Surrogate-model predictions

I4/mcm Fe2B(001) on I-42m Zr3GeO8(001) was studied in ML-r²SCAN+rVV10 (remark: this method failed a lab check: work of separation), where its work per unit area to separate the interface into two free surfaces equals 2.32 J/m2.
Within ML-r²SCAN+rVV10, Pt (100) [Fm-3m] on a K2SiF6 (111) [Fm-3m] substrate (remark: this method failed a lab check: work of separation) is found to have a work per unit area to separate the interface into two free surfaces of 0.3 J/m2.
Within ML-r²SCAN+rVV10, SiSe2 (010) [Ibam] on a SrZrO3 (110) [Pm-3m] substrate is found to have a work per unit area to separate the interface into two free surfaces of 0.36 J/m2.
Within ML-r²SCAN+rVV10, the B-ended ZrB2 (0001) (aluminium diboride structure)/Ti (0001) interface (remark: this method has passed no lab check, and failed one on pairs that react) is found to have a reversible work per unit area to separate the interface into two free surfaces of 7.07 J/m2.
Within ML-r²SCAN+rVV10, the TiO2 (101) (anatase structure)/Na (110) interface (remark: this method failed a lab check: a work of adhesion's change between two substrates) is found to have a reversible work per unit area to separate the interface into two free surfaces of 1.13 J/m2.
Within ML-r²SCAN+rVV10, Ru2Si (100) [Pnma] on a ScTe (10-10) [P6_3/mmc] substrate is found to have a work per unit area to separate the interface into two free surfaces of 2.18 J/m2.
Within ML-r²SCAN+rVV10, NbRh3 (100) [Pm-3m] on a HoTl (100) [Pm-3m] substrate is found to have a work per unit area to separate the interface into two free surfaces of 4.54 J/m2.
I-43d Y2C3(100) on Pm-3m NiAl(110) was studied in ML-r²SCAN+rVV10, where its work per unit area to separate the interface into two free surfaces equals 1.98 J/m2.
Within ML-r²SCAN+rVV10, TaSi2 (0001) [P6_422] on a Sb2Te (0001) [P-3m1] substrate is found to have a work per unit area to separate the interface into two free surfaces of 1.29 J/m2.
Ni3Sn4 (001) [C2/m] on a GaAs (100) [F-43m] substrate was studied in ML-r²SCAN+rVV10 (remark: this method failed a lab check: work of separation), where its work per unit area to separate the interface into two free surfaces equals 1.26 J/m2.
Fm-3m Pd(111) on Fd-3m LiZn(111) was studied in ML-r²SCAN+rVV10, where its work per unit area to separate the interface into two free surfaces equals 3.1 J/m2.
Within ML-r²SCAN+rVV10, LaNi2 (111) [Fd-3m] on a ZrGe2 (021) [Cmcm] substrate is found to have a work per unit area to separate the interface into two free surfaces of 2.54 J/m2.